Rough figures, taken from calculations and perturbed at random

Formula; Space group; Case; Method; Remark; Result
monoclinic ZrO2; P21/c; Mg on Zr's site next to Ti on Zr's site; approximate HSE06; "the host may rearrange around Mg_Zr–Ti_Zr(+2); the host may rearrange around Mg_Zr–Ti_Zr(+1)"; transition level for +2/+1 relative to the VBM 0.18 eV
zinc-blende SiC; -; H_i interstitial beside P in place of one Si atom; approximate HSE06; -; binding energy of the complex formed via P_Si(+1) + H_i(+1) → P_Si–H_i(+2) -0.55 eV
polar orthorhombic HfO2; -; substitutional La on the Hf sublattice; approximate HSE06; the host may rearrange around La_Hf(+1); +1/0 level below the conduction band minimum 5.21 eV
zircon-type HfSiO4; -; P on the Si sublattice and one Ti atom in place of a host Hf atom on neighbouring sites; approximate HSE06; "P_Si–Ti_Hf(-5) may not be converged; some electrons of P_Si(-3) may be the host's own"; energy gain upon P_Si(-3) + Ti_Hf(-2) → P_Si–Ti_Hf(-5) -1.07 eV